1. non-crystalline (ZnO)₀.₄₂₁(ZrO₂)₀.₄₀₉(Nb₂O₅)₀.₁₇: ML-r2SCAN+rVV10 (remark: a learned potential made the glass) mass density (ρ) 5.28 g/cm³
2. 1L GaSe contacted by PtTe: ML-r2SCAN+rVV10 with HSE06 band edges (remark: this method failed a lab check) n-SBH 1.36 eV
3. Hf₁₀Si₃Ge₂O₃₀ in P2/c, No. 13: ML-r2SCAN+U (remark: without LO-TO splitting) highest optical phonon frequency at Γ 998 cm-1
4. As₂S₃ in P1̄, No. 2, substitutional P on the S site (P_S): ML-r2SCAN+rVV10 with HSE06 band edges (remark: further charges may be stable) (+/0) defect level above the top of the valence band 0.75 eV